These calculated values have been blurred a little, so none is exact

With approximate HSE06, we obtain for Hf in place of one Si atom beside substitutional C on the Si sublattice in beta-Si3N4 [P63/m] a 0/-1 charge-state transition energy above the VBM of 3.69 eV.
Calculations on the Al_Hf-H_i pair in Hf0.5Zr0.5O2 in hafnia's polar orthorhombic form, with Hf and Zr in alternate (001) planes with approximate HSE06 yield a ε(+1/0) referenced to the valence band edge of 0.07 eV.